# Predictions of a model fitted to DFT for materials that may not exist

formula & space group & system & method & defect formation energy [eV] \\
\hline
NiMg4VS8 & R3m & neutral S vacancy, S-rich & ML-DFT (r2SCAN) & 0.46 \\
LaPrMo2O9 & R3m, #160 & neutral oxygen vacancy (V_O), O-rich & ML-DFT (r2SCAN) & 4.69 \\